Estimated by a model fitted to DFT

A complex of substitutional S on the O sublattice and interstitial Ni in monoclinic HfO2 was studied in estimated HSE06, where its fixed-charge binding energy for S_O(0) + Ni_i(-1) → S_O–Ni_i(-1) equals 0.72 eV.
Within ML-estimated HSE06, the Ba_Ga-Be_Ga complex in wurtzite GaN (P63mc) is found to have a binding energy for Ba_Ga(0) + Be_Ga(-1) → Ba_Ga–Be_Ga(-1) of 0.98 eV.